These calculated values have been blurred a little, so none is exact

Compound & Space group & Case & Theory & Remark & Result \\
\hline
sphalerite-type CdTe & - & Ag substituting for Cd next to the Te vacancy & approximate HSE06 & - & transition level above valence band (+1/-1) 1.35 eV \\
rock-salt TiC & - & Zr on Ti moving with a neighbouring V_Ti & approximate r2SCAN & The C atoms round a vacancy of Ti can bond to each other in many ways, of which a search meets only some & migration enthalpy (in all three dimensions) 5.72 eV \\
InP & F-43m & As migration by the interstitial mechanism, zinc-blende, charge +1 & approximate r2SCAN & The lowest form's or the saddle's largest moves, in the smaller cell and then in HSE06, add up to over 0.8 Å, so HSE06's value is less sure & migration barrier (in all three dimensions) 1.01 eV \\
wurtzite GaN & - & Al_Ga-Al_Ga pair & approximate HSE06 & - & defect-pair binding energy for Al_Ga(0) + Al_Ga(0) → Al_Ga–Al_Ga(0) -0.08 eV \\